FrAu (#221), at 300 K | ML-r2SCAN meta-GGA | monoisotopic lattice thermal conductivity: 0.5 W/(m K)